At the ML-rev-vdW-DF2 level, Cr2S (P4mm) shows a predicted energy band gap of 0.0 eV.